Estimates, from a fitted model

compound | ML-estimated band gap [eV]
Ba3Si0.9Ge0.1O = 0.55
In0.7Ga0.1As0.3P0.9 = 1.12
Ba3CrSn3N7 = 1.20
KCuSnTe3 = 0.56
AlPbClO2 = 4.03
PtAs1.7B0.3 = 0.66
Cs4P4Sn2PdSe13 = 1.78
Cs2Pd3Se4 = 1.40